compound & functional & remark & predicted Tauc gap [eV] \\
\hline
non-crystalline Ti0.63B0.37O1.81 & ML-r2SCAN with HSE06's shift & a learned potential made the glass; this method failed a lab check & 4.1 \\
amorphous Hf94Al6 oxynitride with 7% N & ML-r2SCAN with HSE06's shift & a learned potential made the glass; this method failed a lab check & 4.6 \\
non-crystalline La0.59B0.41Ox & ML-r2SCAN with HSE06's shift & a learned potential made the glass; this method failed a lab check & 5.8 \\
non-crystalline Si0.83Nb0.14Ti0.03O2.07 & ML-r2SCAN with HSE06's shift & a learned potential made the glass; this method failed a lab check & 5.1 \\
non-crystalline Ca0.85Si0.15O1.15 & ML-r2SCAN with HSE06's shift & a learned potential made the glass; this method failed a lab check & 4.8 \\
amorphous Al62Ge25P8Si5 oxide & ML-r2SCAN with HSE06's shift & a learned potential made the glass; this method failed a lab check & 5.0 \\
amorphous Ti83Sr17 oxide & ML-r2SCAN with HSE06's shift & a learned potential made the glass; this method failed a lab check & 4.2 \\
non-crystalline Sb0.48Te0.27Se0.25 & ML-r2SCAN with HSE06's shift & a learned potential made the glass; this method failed a lab check & 0.7 \\
amorphous Se51Ta49 oxide & ML-r2SCAN with HSE06's shift & a learned potential made the glass; this method failed a lab check & 4.4 \\
non-crystalline tungsten yttrium strontium oxynitride (W0.56Y0.35Sr0.09O1.147N0.765) & ML-r2SCAN with HSE06's shift & a learned potential made the glass; this method failed a lab check & 3.4 \\
non-crystalline barium silicon zinc oxynitride (Ba0.53Si0.39Zn0.08O1.288N0.068) & ML-r2SCAN with HSE06's shift & a learned potential made the glass; this method failed a lab check & 4.7 \\
amorphous Al39Si38Y14Sc9 oxide & ML-r2SCAN with HSE06's shift & a learned potential made the glass; this method failed a lab check & 6.3 \\
amorphous Si75Mg17B8 oxide & ML-r2SCAN with HSE06's shift & a learned potential made the glass; this method failed a lab check & 6.9 \\
non-crystalline S0.62Te0.21Sb0.14Ge0.03 & ML-r2SCAN with HSE06's shift & a learned potential made the glass; this method failed a lab check & 1.2 \\
amorphous Si92Hf8 oxynitride with 48% N & ML-r2SCAN with HSE06's shift & a learned potential made the glass; this method failed a lab check & 4.4 \\
amorphous Y33Hf28Si20Zr19 oxide & ML-r2SCAN with HSE06's shift & a learned potential made the glass; this method failed a lab check & 5.5 \\
non-crystalline Si0.56P0.26Ga0.18O2.04 & ML-r2SCAN with HSE06's shift & a learned potential made the glass; this method failed a lab check & 6.1 \\
non-crystalline Y0.66P0.34O1.84 & ML-r2SCAN with HSE06's shift & a learned potential made the glass; this method failed a lab check & 6.2 \\
non-crystalline Ge0.41S0.3Sb0.18Se0.11 & ML-r2SCAN with HSE06's shift & a learned potential made the glass; this method failed a lab check & 0.6 \\
amorphous Ti88Si9Pb3 oxide & ML-r2SCAN with HSE06's shift & a learned potential made the glass; this method failed a lab check & 4.0 \\
non-crystalline silicon zirconium oxynitride (Si0.94Zr0.06O1.854N0.098) & ML-r2SCAN with HSE06's shift & a learned potential made the glass; this method failed a lab check & 5.8 \\
non-crystalline S0.77Ge0.15As0.08 & ML-r2SCAN with HSE06's shift & a learned potential made the glass; this method failed a lab check & 2.4 \\
non-crystalline Se0.76Si0.16As0.08 & ML-r2SCAN with HSE06's shift & a learned potential made the glass; this method failed a lab check & 1.8 \\
non-crystalline silicon aluminum calcium oxynitride (Si0.46Al0.41Ca0.13O0.666N0.666) & ML-r2SCAN with HSE06's shift & a learned potential made the glass; this method failed a lab check & 4.9 \\